Estimates from a network trained on simulations (not first-principles results)

Crystal	Space group	Functional	Result
Zn2SnTa2O8 (10-1)	#15	ML-r2SCAN	E_surf 0.7 J/m²
Ta4AlB (101)	#125	ML-r2SCAN	electron work function 4.0 eV